Estimates, from a fitted model

# ML-estimated highest optical mode frequency [THz]; ML-estimated total thermal conductivity [W/m·K]
H₁.₈Mn₃Fe₁.₂O₈ is 47.5 3.56
As0.69Sb1.31O3 is 23.5 1.64
Na2Pt(NO3)6 is 46.4 1.47
MnTi₃C₂ is 19.6 16.2
Ni0.7Sr0.3MoO4 is 28.3 2.57
Zn₀.₉₆Hg₀.₀₄Te is 5.67 4.97
Sr3Te3As2SeS2 is 10.1 0.58
BaBeS₄Ti is 18.6 1.26
Cs₂Ge₃ is 7.92 0.82
ZnPTe₃ is 12.6 1.24
NaZnC₂O₆ is 44.1 2.73
Zn₃Ca₂P₄H₂O₁₆ is 54.9 1.62
TiP₂O₃H₈ is 86.9 2.11
BrO₃ is 29.3 2.85
K₂PbC₂O₆ is 42.3 1.08
PdPS3 [C2/m] is 19.1 4.98